Estimates from a network trained on simulations for materials that may not exist (not calculations).

ML-HSE06 gives LaBTeO6 (space group P-31c) a predicted band gap of 5.57 eV.
ML-r2SCAN gives an isolated Si impurity in Pd a heat of solution from its element of -1.83 eV.
ML-RPBE gives a (010) slab of intermetallic Mg2Pd9Be7 (space group Cmmm) an adsorption energy of CH3 by RPBE of 1.00 eV.
ML-r2SCAN+rVV10 with HSE06 band edges predicts that I41/amd Mo2N(001) on Fd-3m ZnGa2O4(100) (remark: this method failed a lab check) has an electron barrier of 0.74 eV.